## Gd2O5W (P2/m)
ML-r²SCAN results
ΔHf: -3.13 eV/atom

## gallium-arsenic-antimony-selenium glass (9 at.% Ga, 8 at.% As, 14 at.% Sb and 69 at.% Se)
an ML model of a learned potential results
volumetric mass density: 4.74 g cm⁻³

## LaGe5 (Immm), (011) surface
ML-r²SCAN results
γ_surf: 0.61 J m-2

## Ni4RhAu (Immm), (001) surface
ML-r²SCAN results
γ_surf: 1.65 J m-2

## P63/mcm Hf5Si3(10-10) on Pnnm OsSb2(101)
ML-r2SCAN+rVV10 with HSE06 band edges results
remark: this method failed a lab check
n-type SBH: 0.50 eV

## PtWZr2 (P4/mmm)
ML-r²SCAN results
estimated VBM–CBM gap: 0.00 eV

## β-Al0.5In0.5GaO3/β-Al0.25Ga1.75O3 on β-Al1.25Ga0.75O3(010)
an ML model of a dielectric-dependent hybrid + spin-orbit coupling results
remark: this method failed a lab check
valence band offset ΔEv (positive if lower in β-Al0.25Ga1.75O3): 0.27 eV

## TaRuSb (F-43m), Sn on Sb's site
ML-r2SCAN with HSE06 band edges results
remark: further charges may be stable
(0/1-) charge transition level above the VBM: 0.00 eV

## Ca5Cu3 (112) surface (I4/mcm)
ML-r²SCAN results
γ_surf: 0.62 J m-2

## Fe6ILuMoO10 (Pnma)
ML-HSE results
estimated VBM–CBM gap: 2.11 eV

## BaO8SnTa2 (C2/m)
ML-HSE results
estimated VBM–CBM gap: 5.77 eV

## Ti5Si4(100) [P41212]/cobalt(II) oxide (100) [Fm-3m] contact
ML-r2SCAN+rVV10 with HSE06 band edges results
remark: this method failed a lab check
n-type SBH: 2.00 eV

## amorphous Pb79Ta21
ML-r²SCAN results
remark: a learned potential made the glass
volumetric mass density: 9.69 g cm⁻³

## Cu23O24Sn (P-1), calculated at 300 K
ML-r2SCAN+U results
lattice thermal conductivity without isotope scattering: 9.7 W/(m·K)

## MgZnSe2 (Pna21), Li on Zn's site
ML-r2SCAN+rVV10 with HSE06 band edges results
remark: further charges may be stable
(0/1-) charge transition level above the VBM: 0.58 eV

## copper(100)/monolayer tin monoxide
ML-r2SCAN+rVV10 with HSE06 band edges results
remark: this method failed a lab check
n-type SBH: 1.59 eV